Predictions of a model fitted to DFT for known or invented materials:

At the ML-HSE06+SOC level, In0.375Al0.625As0.6875Sb0.3125/Hg0.5Cd0.5Se on GaSb(001) shows an estimated first layer's gap of 1.1 eV.
According to ML-HSE06+SOC, the Ga0.5In0.5As/In0.25Al0.4375Ga0.3125As0.8125P0.1875 heterojunction (substrate: InP(001)) has an estimated first layer's gap of 0.6 eV.
At the ML-HSE06+SOC level, GaAs/Al0.0625Ga0.9375Sb on In0.375Al0.625As(001) shows an estimated first layer's gap of 0.8 eV.
According to ML-HSE06+SOC, the GaAs0.125P0.625Sb0.25/Zn0.875Hg0.125Se heterojunction (substrate: Ge(110)) has an estimated first layer's gap of 1.5 eV.
According to ML-HSE06+SOC, the Sn0.0625Si0.9375/Ge0.375Si0.625 heterojunction (substrate: Si0.25Ge0.75(001)) has an estimated first layer's gap of 0.7 eV.
According to ML-HSE06+SOC, the Al0.75In0.25N/Ga0.25Al0.75N heterojunction (substrate: GaN(0001)) has an estimated first layer's gap of 3.4 eV.
According to ML-HSE06+SOC, the CdTe0.6875S0.3125/Ga0.625In0.375As heterojunction (substrate: InP(110)) has an estimated first layer's gap of 0.9 eV.
According to ML-HSE06+SOC, Al0.1875Ga0.8125As/In0.125Al0.875P on GaAs(001) has an estimated first layer's gap of 1.5 eV.
According to ML-HSE06+SOC, In0.25Ga0.75As/In0.625Al0.375As on Al0.125Ga0.875P(001) has an estimated first layer's gap of 1.0 eV.
According to ML-HSE06+SOC, the GaSb/Al0.1875Ga0.8125As0.75Sb0.25 heterojunction (substrate: InAs(001)) has an estimated first layer's gap of 0.6 eV.
At the ML-HSE06+SOC level, the Al0.6875In0.3125As/ZnSe heterojunction (substrate: InP(001)) shows an estimated first layer's gap of 1.8 eV.
According to ML-HSE06+SOC, the Ga0.375In0.625As/AlSb0.875As0.125 heterojunction (substrate: GaSb(001)) has an estimated first layer's gap of 0.23 eV.
According to ML-HSE06+SOC, In0.5Ga0.5As0.8125P0.1875/InP on InP(001) has an estimated first layer's gap of 0.8 eV.
According to ML-HSE06+SOC, the Ga0.4375In0.5625P/Al0.3125Ga0.6875As0.625P0.375 heterojunction (substrate: GaAs(001)) has an estimated first layer's gap of 1.9 eV.
According to ML-HSE06+SOC, the Al0.3125Ga0.6875As0.0625Sb0.9375/AlSb0.6875P0.3125 heterojunction (substrate: GaSb(001)) has an estimated first layer's gap of 0.9 eV.
At the ML-HSE06+SOC level, the Ge0.65625Si0.34375/AlAs heterojunction (substrate: GaAs(110)) shows an estimated first layer's gap of 0.9 eV.
According to ML-HSE06+SOC, the Ga0.6875In0.3125P/MgS0.5Se0.375Te0.125 heterojunction (substrate: GaAs(001)) has an estimated first layer's gap of 2.0 eV.
At the ML-HSE06+SOC level, the In0.4375Al0.5625As0.875P0.125/AlSb0.6875As0.3125 heterojunction (substrate: GaSb(001)) shows an estimated first layer's gap of 1.0 eV.
At the ML-HSE06+SOC level, Si0.75Ge0.25/Si0.8125Ge0.1875 on Ge(110) shows an estimated first layer's gap of 0.8 eV.
According to ML-HSE06+SOC, the In0.3125Al0.375Ga0.3125As/Zn0.3125Mg0.6875Se0.1875Te0.8125 heterojunction (substrate: InAs(001)) has an estimated first layer's gap of 0.7 eV.
At the ML-HSE06+SOC level, the Al0.3125Ga0.6875As0.6875P0.3125/Al0.4375Ga0.5625As0.8125P0.1875 heterojunction (substrate: AlAs0.25Sb0.75(001)) shows an estimated first layer's gap of 0.7 eV.
At the ML-HSE06+SOC level, In0.8125Ga0.1875As/In0.625Al0.375As on GaSb(001) shows an estimated first layer's gap of 0.25 eV.
According to ML-HSE06+SOC, AlN/In0.1875Al0.6875Ga0.125N on AlN(10−10) has an estimated first layer's gap of 5.4 eV.
At the ML-HSE06+SOC level, the Ge/Ge0.1875Si0.8125 heterojunction (substrate: Si(110)) shows an estimated first layer's gap of 0.31 eV.
At the ML-HSE06+SOC level, In0.625Ga0.375As/AlAs0.75Sb0.25 on GaAs(110) shows an estimated first layer's gap of 0.6 eV.
According to ML-HSE06+SOC, the Al0.25In0.75As/GaSb0.5As0.5 heterojunction (substrate: GaSb(001)) has an estimated first layer's gap of 0.6 eV.
According to ML-HSE06+SOC, the GaSb0.5625As0.4375/InSb0.0625As0.9375 heterojunction (substrate: InAs(001)) has an estimated first layer's gap of 0.34 eV.
According to ML-HSE06+SOC, In0.8125Ga0.1875As/In0.8125Al0.1875P on InAs0.5P0.5(001) has an estimated first layer's gap of 0.39 eV.
According to ML-HSE06+SOC, the ZnSe/AlSb0.3125P0.6875 heterojunction (substrate: Al0.8125Ga0.1875As(001)) has an estimated first layer's gap of 2.3 eV.
At the ML-HSE06+SOC level, the Ga0.875In0.125As/AlSb0.25P0.75 heterojunction (substrate: GaAs(001)) shows an estimated first layer's gap of 1.1 eV.
According to ML-HSE06+SOC, the Ga0.4375Al0.5625Sb/In0.1875Al0.8125As0.25Sb0.75 heterojunction (substrate: GaSb(001)) has an estimated first layer's gap of 1.2 eV.
At the ML-HSE06+SOC level, the Cd0.9375Zn0.0625Se/Al0.25In0.75As heterojunction (substrate: Zn0.375Cd0.625Se(001)) shows an estimated first layer's gap of 1.4 eV.